Estimated by a model fitted to DFT

ML-HSE run on monoclinic hafnia, arsenic–chromium complex (As_Hf–Cr_i) finished: complex binding energy (positive means attraction) for As_Hf⁻ + Cr_i⁺ -> (As_Hf-Cr_i)⁰ = 1.36 eV